Within ML-r2SCAN with hybrid band edges, amorphous Tm₀.₈Pr₀.₂O₁.₅ on monolayer tungsten disulfide (remark: a learned potential made the glass; this method failed a lab check; 4f levels left out) is found to have a conduction band offset (Tm₀.₈Pr₀.₂O₁.₅ minus WS₂) of 3.07 eV.

molybdenum diselenide (0001)/SrMg₂As₂ (0001) was studied in ML-r2SCAN+rVV10 with HSE06 band edges, where its band offset VBM(MoSe₂) − VBM(SrMg₂As₂) equals -0.88 eV.

Within ML-DFT-r2SCAN, PtRe on amorphous HfO2 (remark: a learned potential made the glass) is found to have an unrelaxed work of adhesion of 1.94 J m-2.

Al_Mg in orthorhombic MgHg₂S₃ (Imm2) was studied in ML-r2SCAN+rVV10 with HSE06 band edges (remark: further charges may be stable), where its (+/0) defect level above the top of the valence band equals 1.53 eV.

Within ML-r2SCAN+rVV10, Cmcm ZrTe5(010) on P3121 Te(10-10) (remark: this method failed a lab check) is found to have an interfacial work of separation of 0.25 J m-2.

The Sc–W exchange defect in orthorhombic ScW₅Mo₆ (Immm) (charge: 0) was studied in ML-DFT-r2SCAN, where its close anti-site pair energy equals 0.17 eV.

Within ML-HSE06 + spin-orbit coupling, the interface of ZnₓCd₁₋ₓSe (x = 0.625) with InₓAl₁₋ₓAs (x = 0.1875) on GaAs(001) (remark: this method failed a lab check) is found to have a band offset VBM(Zn₀.₆₂₅Cd₀.₃₇₅Se) − VBM(In₀.₁₈₇₅Al₀.₈₁₂₅As) of -0.48 eV.

Cu(001) on Sc2O3(110) (bixbyite structure) was studied in ML-r2SCAN+rVV10 (remark: this method failed a lab check), where its interfacial work of separation equals 1.14 J m-2.

Sn2(AsO4)Br (Ama2) was studied in ML-DFT-r2SCAN, where its mh equals 0.91 m0.

Within ML-DFT-r2SCAN, trigonal HfSc₃GaCoGeC (P3m1) is found to have a bulk modulus B of 113 GPa.

Within ML-r2SCAN+rVV10, Nb(110) on Bi2O3(010) (bismite structure) (remark: this method failed a lab check) is found to have an interfacial work of separation of 2.75 J m-2.

Within ML-r2SCAN+rVV10, amorphous Zr44Ge28Mg28 oxide (remark: a learned potential made the glass) is found to have a formation energy E_f of -2.93 eV per atom.

Nb2Si2Hg2O11 (P63/mmc) was studied in ML-DFT-HSE06, where its predicted band-gap energy equals 3.21 eV.

tetragonal Zr₃TiMn₃Bi₃O₁₉ (I4mm) was studied in ML-DFT-HSE06, where its high-frequency dielectric constant ε∞ equals 6.05.

The (100) face of orthorhombic magnesium silicon arsenide (MgSiAs₂) (Pna2₁) was studied in an ML model of the study of adsorption in HSE06 (starting from r2SCAN's structures), where its DFT-HSE06 adsorption energy of atomic sulfur equals -0.53 eV.

CaAu5Zn (I-4m2) was studied in ML-DFT-r2SCAN, where its bulk modulus B equals 108 GPa.